# Approximate values from a learned model for known or invented materials

crystal, space group, system, functional, diffusion barrier [eV]
ScYSr2Se4, Cm, "Se vacancy (V_Se) diffusion, path: the easiest", ML-r2SCAN+rVV10 on a learned potential's paths, 1.92
MnBeSe2, I-42d, "Se_i diffusion, path: the easiest", ML-HSE06 on a learned potential's paths, 0.27
Ag2GeS3, P2_1/c, "Ag vacancy (V_Ag) diffusion, ion charge: 1, path: the easiest", ML-HSE06 on a learned potential's paths, 0.25
ZnV2K18S12O3, P-1, "Zn_i diffusion, ion charge: 2, path: the easiest", ML-HSE06 on a learned potential's paths, 0.64
Sr5Sb3F, I4/mcm, "F migration by the interstitial mechanism, charge: -1, path: the easiest", ML-HSE06 on a learned potential's paths, 0.60
Al2B, I4/mcm, "Al migration by the vacancy mechanism, path: the easiest", ML-r2SCAN on a learned potential's paths, 0.72
Y7H2O7F5, R3, "Y vacancy (V_Y) diffusion, ion charge: 2, path: the easiest", ML-r2SCAN on a learned potential's paths, 2.47
BiSbO3, P2/m, "O vacancy (V_O) diffusion, ion charge: -2, path: the easiest", ML-HSE06 on a learned potential's paths, 0.56